| compound | space group | theory | result |
|---|---|---|---|
| SrTi(BO<sub>3</sub>)<sub>2</sub> | R-3 | ML-DFT-r2SCAN | α<sub>V</sub>/3 at 300 K 6.3 ×10⁻⁶ K⁻¹ |
| ScFe2 | Fd-3m | ML-r2SCAN, quasi-harmonic to first order | α<sub>V</sub>/3 at 300 K (r2SCAN) 11.6 ×10⁻⁶ K⁻¹ |
| Ga2GeTe | I-42d | ML-r2SCAN+rVV10, quasi-harmonic to first order | α<sub>V</sub>/3 at 300 K (r2SCAN) 8.1 ×10⁻⁶ K⁻¹ |
| Ti<sub>3</sub>O | R-3c | ML-DFT-r2SCAN | α<sub>V</sub>/3 at 300 K 7.1 ×10⁻⁶ K⁻¹ |
| CdBe3Te4 | I-42m | ML-r2SCAN+rVV10 | α<sub>V</sub>/3 at 300 K 8.3 ×10⁻⁶ K⁻¹ |
| V<sub>3</sub>SiB<sub>4</sub> | P4/nmm | ML-DFT-r2SCAN | α<sub>V</sub>/3 at 300 K 6.3 ×10⁻⁶ K⁻¹ |
| BaV4O10 | P21 | ML-r2SCAN, quasi-harmonic to first order | α<sub>V</sub>/3 at 300 K (r2SCAN) 7.2 ×10⁻⁶ K⁻¹ |
| Tl<sub>3</sub>Ag<sub>2</sub>Se<sub>4</sub> | P3m1 | ML-r2SCAN, quasi-harmonic to first order | α<sub>V</sub>/3 at 300 K (r2SCAN) 14.1 ×10⁻⁶ K⁻¹ |
| TaAu<sub>3</sub> | P4/nmm | ML-r2SCAN, quasi-harmonic to first order | α<sub>V</sub>/3 at 300 K (r2SCAN) 13.7 ×10⁻⁶ K⁻¹ |
| Dy<sub>3</sub>Zr<sub>2</sub>Al<sub>9</sub>Fe<sub>3</sub>Sn | Pmc2<sub>1</sub> | ML-r2SCAN, quasi-harmonic to first order | α<sub>V</sub>/3 at 300 K (r2SCAN) 10.5 ×10⁻⁶ K⁻¹ |
| La2Si8Pd3Au3 | P6mm | ML-DFT-r2SCAN | α<sub>V</sub>/3 at 300 K 10.4 ×10⁻⁶ K⁻¹ |
| Al<sub>2</sub>V<sub>2</sub>Cr<sub>2</sub>In<sub>4</sub>C<sub>3</sub> | P4mm | ML-DFT-r2SCAN | α<sub>V</sub>/3 at 300 K 11.6 ×10⁻⁶ K⁻¹ |
| Rh<sub>2</sub>MnSi | Fm-3m | ML-r2SCAN, quasi-harmonic to first order | α<sub>V</sub>/3 at 300 K (r2SCAN) 9.5 ×10⁻⁶ K⁻¹ |
| NaPO<sub>3</sub> | P-1 | ML-r2SCAN, quasi-harmonic to first order | α<sub>V</sub>/3 at 300 K (r2SCAN) 20.4 ×10⁻⁶ K⁻¹ |
| NaN | Pnma | ML-r2SCAN, quasi-harmonic to first order | α<sub>V</sub>/3 at 300 K (r2SCAN) 30.9 ×10⁻⁶ K⁻¹ |
| CaY8MnPtRh6 | P4/mmm | ML-DFT-r2SCAN | α<sub>V</sub>/3 at 300 K 11.2 ×10⁻⁶ K⁻¹ |
| In<sub>4</sub>Si<sub>8</sub>Au<sub>3</sub> | P2/m | ML-DFT-r2SCAN | α<sub>V</sub>/3 at 300 K 10.2 ×10⁻⁶ K⁻¹ |
| Zr<sub>5</sub>Hg<sub>6</sub> | C2/m | ML-r2SCAN, quasi-harmonic to first order | α<sub>V</sub>/3 at 300 K (r2SCAN) 13.1 ×10⁻⁶ K⁻¹ |
| Cs<sub>2</sub>PtC<sub>2</sub> | P-3m1 | ML-DFT-r2SCAN | α<sub>V</sub>/3 at 300 K 17.2 ×10⁻⁶ K⁻¹ |
| ZnSnO<sub>3</sub> | R3c | ML-r2SCAN, quasi-harmonic to first order | α<sub>V</sub>/3 at 300 K (r2SCAN) 7.3 ×10⁻⁶ K⁻¹ |
| Sb<sub>2</sub>O<sub>3</sub> | Pnma | ML-r2SCAN+rVV10 | α<sub>V</sub>/3 at 300 K 17.0 ×10⁻⁶ K⁻¹ |
| La<sub>2</sub>Nb<sub>16</sub>InAg | C2/m | ML-r2SCAN, quasi-harmonic to first order | α<sub>V</sub>/3 at 300 K (r2SCAN) 7.7 ×10⁻⁶ K⁻¹ |
| YAsO<sub>4</sub> | I4<sub>1</sub>/amd | ML-r2SCAN, quasi-harmonic to first order | α<sub>V</sub>/3 at 300 K (r2SCAN) 3.7 ×10⁻⁶ K⁻¹ |
| La<sub>2</sub>V<sub>2</sub>Sn<sub>6</sub>As<sub>8</sub>Pt | P4/m | ML-r2SCAN, quasi-harmonic to first order | α<sub>V</sub>/3 at 300 K (r2SCAN) 13.3 ×10⁻⁶ K⁻¹ |